Properties predicted by machine learning for real and hypothetical materials (not simulated directly):

When the (010) surface of NpTeF2Cl in Immm is calculated with ML-r2SCAN+rVV10, the surface formation energy is 0.26 J m⁻².
When the (101) surface of ZnTiN2 in P-4m2 is calculated with ML-DFT-r2SCAN, the surface formation energy is 1.97 J m⁻².